A machine-learned model estimated all of the following values to approximate the stated functional; they are not calculations or measurements. Some random noise has been added.

For a system consisting of CuZn(110)/Co2Si-type Ni2Si(210) with a sheet density of 7.3e14 Si atoms per cm² between film and substrate (remark: this method has passed no lab check, and failed one on pairs that react), the ML-predicted r2SCAN+rVV10 work of separation is 2.45 J/m².
Note that the ML-predicted r2SCAN relaxed work of separation (cost per unit area of detaching the film, with the impurity on the more favourable face) for the Ag(111)/Ca-ended CaTiO3(010) (orthorhombic perovskite structure) boundary decorated with a sheet density of 1.2e15 Cl atoms per cm² (remark: not checked against measurements) is about 0.8 J/m².
For a film of Nb(110) on TiN(110) (rock salt structure) with 6.8e14 atoms/cm² of B at the interface (remark: this method has passed no lab check, and failed one on pairs that react), the relaxed work of separation (impurity left on the energetically preferred surface) at the ML-predicted r2SCAN+rVV10 level of theory is about 4.4 J/m².
Note on the NiAl(110)/YOF(0001) (rhombohedral oxyfluoride structure) stack with 6.0 atoms of Cl per square nanometre between the layers (remark: not checked against measurements): work of separation (relaxed, with the impurity staying on whichever surface gives the lower energy) with ML-predicted r2SCAN is about 0.02 J/m2.
With ML-predicted r2SCAN, the relaxed separation work (lower of the values for leaving the impurity on the film or on the substrate) for W(110) bonded to matlockite-type LaOBr(001) with 5.8 atoms of B per square nanometre in between (remark: not checked against measurements) is 0.0 J/m².
ML-predicted r2SCAN | the Ag(111)/calcium hexaboride-type YB6(111) interface after the addition of 6.9 atoms/nm² of S (remark: not checked against measurements) | interfacial work of separation | about 0.1 J/m²
In this work, the relaxed work of separation (cost per unit area of detaching the film, with the impurity on the more favourable face) for a layer of In(101) on a substrate of TaSi2(11-21) (C40 structure) with C at a coverage of 0.67 ML sandwiched between them (remark: not checked against measurements) at the ML-predicted r2SCAN level is about 1.2 J/m².
In the ML-predicted r2SCAN description of the Sr(111)/V2C(111) (ζ-Fe2N structure) stack with B at 1.88 monolayer coverage between the layers (remark: not checked against measurements), the work of separation (relaxed separated slabs minus the joined interface, per unit area, with the impurity on its preferred side) is 2.37 J/m2.
With exchange and correlation described by ML-predicted r2SCAN+rVV10, the impurity-modified work of separation for La2O3(0001) (A-type sesquioxide structure) coated with Ir(111), with C at 7.5 atoms per nm² at the boundary (remark: this method failed a lab check: a work of adhesion's change between two substrates) is 1.40 J/m².
For a system consisting of the TiN(001)/C-ended ζ-Fe2N-type W2C(110) boundary decorated with 1/4 ML of N (remark: not checked against measurements), the ML-predicted r2SCAN work of adhesion (energy per area to part the interface into relaxed surfaces, leaving the impurity where the energy is lower) is 1.0 J/m2.
Question: For the interface between Zn(0001) and V-ended V3Si(111) (A15 structure) containing N at 1/3 monolayer coverage (remark: this method has passed no lab check, and failed one on pairs that react), what is the work of separation (relaxed, with the impurity staying on whichever surface gives the lower energy) in ML-predicted r2SCAN+rVV10? Answer: 1.8 J/m2.
Property: relaxed work of adhesion; system: Ta-ended Ta2AlC(0001) (211 MAX structure) coated with Bi(0001), with 8.2 O atoms per square nanometre at the boundary (remark: not checked against measurements); ML-predicted r2SCAN value: about 0.2 J/m2.
In the case of W(110) deposited over Cl impurities at 9.3e14 cm⁻² on LaPO4(010) (monazite structure) (remark: not checked against measurements), the impurity-modified work of separation from ML-predicted r2SCAN is 0.00 J/m2.
For Sn(100) bonded to Sc-ended ScB2(0001) (aluminium diboride structure) with an amount of N equivalent to 1.00 ML in between (remark: this method has passed no lab check, and failed one on pairs that react), the ML-predicted r2SCAN+rVV10 work of separation (relaxed separated slabs minus the joined interface, per unit area, with the impurity on its preferred side) is about 2.2 J/m2.
Here the relaxed separation work for the Cu(001)/Ta-ended TaB2(0001) (aluminium diboride structure) junction incorporating F at 9.1 atoms per nm² (remark: this method has passed no lab check, and failed one on pairs that react) is given by ML-predicted r2SCAN+rVV10 as 1.9 J/m2.
